Estimates from a network trained on simulations for possibly hypothetical materials:

1. Ag2MgSiO4 (I-4): ML-r²SCAN shifted to the HSE06 gap refractive index perpendicular to the c axis at 589 nm 1.91
2. Cs3Li2CeCl9 (P-3m1): ML-r²SCAN+rVV10 shifted to the HSE06 gap refractive index perpendicular to the c axis at 589 nm 1.87
3. VPd2F8 (P4/mcc): ML-r²SCAN shifted to the HSE06 gap refractive index perpendicular to the c axis at 589 nm 2.00
4. Ac6Fe3Mn3S14Sc3Te7 (P6_3, hexagonal): ML-r²SCAN shifted to the HSE06 gap refractive index perpendicular to the c axis at 589 nm 3.25
5. Al9BaGa3O19 (P6_3/mmc, hexagonal): ML-r²SCAN shifted to the HSE06 gap refractive index perpendicular to the c axis at 589 nm 1.77
6. BrCdCl (R-3m, rhombohedral): ML-r²SCAN+U+rVV10 shifted to the HSE06 gap refractive index perpendicular to the c axis at 589 nm 1.98
7. IInMgO6 (P312, trigonal): ML-r²SCAN shifted to the HSE06 gap with spin–orbit coupling refractive index perpendicular to the c axis at 589 nm 1.96
8. Ga2GeMnO6 (R-3, rhombohedral): ML-r²SCAN+U shifted to the HSE06 gap refractive index perpendicular to the c axis at 589 nm 1.94
9. NiO6ScSe (P4_2nm, tetragonal): ML-r²SCAN+U shifted to the HSE06 gap refractive index perpendicular to the c axis at 589 nm 3.20
10. Cu3PoSe3Ta (R3m, rhombohedral): ML-r²SCAN shifted to the HSE06 gap refractive index perpendicular to the c axis at 589 nm 3.14
11. Gd8O21Sr5Zn4 (I4/m, tetragonal): ML-r²SCAN shifted to the HSE06 gap refractive index perpendicular to the c axis at 589 nm 2.02
12. O8P3Rb (P-3, trigonal): ML-r²SCAN shifted to the HSE06 gap refractive index perpendicular to the c axis at 589 nm 1.58